Estimated by a model fitted to DFT

[estimated HSE] monoclinic HfO2, defect pair of a substitutional nitrogen impurity at the oxygen site and a substitutional iodine impurity at the oxygen site: pair binding energy (positive means attraction) for E_F at the CBM = 0.18 eV